# Neural-network predictions for known or invented materials (not calculations)

ML-r2SCAN+rVV10 with HSE06 band edges run on PbF2 (111)–Fe (110) interface finished: ΦBn = 2.25 eV
ML-r2SCAN+rVV10 with HSE06 band edges run on Ta(110) on Ta3N5(110) (pseudobrookite structure) finished: ΦBn = 0.28 eV
ML-r2SCAN+rVV10 with HSE06 band edges run on Ta2O5 (111)–CoAl (110) interface finished: ΦBn = 0.94 eV
ML-r2SCAN+rVV10 with HSE06 band edges run on YF3 (111)–Ti (0001) interface finished: ΦBn = 3.09 eV
ML-r2SCAN+rVV10 with HSE06 band edges run on Mg-terminated KMgF3 (001)–CuPd (110) interface finished: ΦBn = 4.93 eV
ML-r2SCAN+rVV10 with HSE06 band edges run on ZnO (11−20)–Rh (111) interface finished: ΦBn = 0.38 eV
ML-r2SCAN+rVV10 with HSE06 band edges run on BaWO4 (001)–Mo (110) interface finished: ΦBn = 1.66 eV
ML-r2SCAN+rVV10 with HSE06 band edges run on LiYF4 (101)–Pt (111) interface finished: ΦBn = 5.36 eV
ML-r2SCAN+rVV10 with HSE06 band edges run on SrMoO4 (001)–Pt (111) interface finished: ΦBn = 1.65 eV
ML-r2SCAN+rVV10 with HSE06 band edges run on NaF (110)–Cr (110) interface finished: ΦBn = 2.31 eV
ML-r2SCAN+rVV10 with HSE06 band edges run on Ca-terminated CaZrO3 (010)–Pb (001) interface finished: ΦBn = 2.24 eV
ML-r2SCAN+rVV10 with HSE06 band edges run on Ce(001) on Al2O3(01−12) (corundum structure) finished: ΦBn = 3.10 eV
ML-r2SCAN+rVV10 with HSE06 band edges run on YTaO4 (010)–Ca (111) interface finished: ΦBn = 0.71 eV
ML-r2SCAN+rVV10 with HSE06 band edges run on CaCO3 (10−14)–W (110) interface finished: ΦBn = 3.24 eV
ML-r2SCAN+rVV10 with HSE06 band edges run on Mg-terminated KMgF3 (001)–Ir (001) interface finished: ΦBn = 5.37 eV
ML-r2SCAN+rVV10 with HSE06 band edges run on Mg2SiO4 (100)–Sc (0001) interface finished: ΦBn = 1.79 eV